Estimated by a model fitted to DFT

| crystal | method | remark | work of separation [J/m²] |
|---|---|---|---|
| aluminium diboride-structured MgB2(10−11) with a Bi(0001) overlayer | estimated r2SCAN+rVV10 | this method has passed no lab check, and failed one on pairs that react | 0.93 |